Rough figures, taken from calculations and perturbed at random.

The approximate r2SCAN functional places the metastable transition level ε(+/2+) measured from the VBM for a nearest-neighbor Si_Y–Hf_Y pair in C-type Y₂O₃ at 4.05 eV.
When C on O's site in monoclinic ZrO2 (P21/c) is treated with approximate r2SCAN, the metastable transition level ε(2+/3+) measured from the VBM is 2.6 eV.
Q: What is the approximate HSE06 metastable transition level ε(0/+) measured from the VBM for N on O's site next to S on O's site in monoclinic HfO2 (P21/c) (remark: a level of N_O–S_O may be missing)? A: 4.1 eV.
For reference, the approximate HSE06 metastable transition level ε(+/2+) measured from the VBM for a nearest-neighbor Hᵢ–F_O pair in monoclinic HfO₂ is about 5.61 eV.
Turning to a vacancy of O next to a vacancy of Si in HfSiO4 (I41/amd) (remark: v_O–v_Si can rearrange into a lower defect), the approximate HSE06 metastable acceptor ionization energy (-/0) amounts to about 2.8 eV.
In the approximate HSE06 description of a nearest-neighbor Na_Mg–Ga_Mg pair in B1 MgO, the metastable transition level ε(2-/-) measured from the VBM is about 5.7 eV.
For the metastable transition level ε(2-/-) measured from the VBM for a nearest-neighbor Oᵢ–Si_Hf pair in HfO₂ (Pca2₁), the approximate r2SCAN value is 1.19 eV.
Note on a vacancy of Si next to interstitial H in β-Si3N4 (P63/m) (remark: the host may rearrange around v_Si–H_i(-1)): metastable transition level ε(2-/-) measured from the VBM with approximate r2SCAN is about 1.40 eV.
For the Va_O defect in alpha-quartz GeO₂, the metastable transition level ε(+/2+) measured from the VBM expected from approximate HSE06 is about 3.02 eV.
Approximate HSE06 metastable transition level ε(2-/-) measured from the VBM for a nearest-neighbor P_Si–Hf_Si pair in beta-Si₃N₄: 5.1 eV.
When a nearest-neighbor Oᵢ–Ge_Si pair in 4H-SiC is treated with approximate r2SCAN, the metastable transition level ε(2-/-) measured from the VBM is 1.5 eV.
The approximate r2SCAN number for the metastable transition level ε(3-/2-) measured from the VBM of a nearest-neighbor Hᵢ–O_N pair in β-Si₃N₄ is about 4.8 eV.
If approximate r2SCAN is used for C on Al's site next to Mg on Al's site in α-Al2O3 (R-3c), the resulting metastable transition level ε(3-/2-) measured from the VBM is 5.86 eV.
What does approximate r2SCAN give for the metastable transition level ε(3-/2-) measured from the VBM of a nearest-neighbor Va_Y–Si_Y pair in cubic Y₂O₃ (Ia-3)? 4.45 eV.
When a nearest-neighbor Sn_Ga–S_O pair in beta-Ga₂O₃ (C2/m) is treated with approximate r2SCAN, the metastable transition level ε(+/2+) measured from the VBM is -0.08 eV.
Result for a nearest-neighbor Ca_Ga–C_O pair in beta-Ga₂O₃ (C2/m) (remark: the host may rearrange around C_O–Ca_Ga(+3); C_O–Ca_Ga(+3) may not be converged), approximate r2SCAN level, metastable transition level ε(2+/3+) measured from the VBM: about 1.0 eV.
Turning to a nearest-neighbor Zr_Al–N_O pair in alpha-Al₂O₃, the approximate HSE06 metastable transition level ε(2+/3+) measured from the VBM amounts to about 0.34 eV.
The approximate HSE06 metastable acceptor ionization energy (-/0) for a nearest-neighbor Fᵢ–As_N pair in alpha-GaN (remark: As_N–F_i can rearrange into a lower defect) is about 1.6 eV.
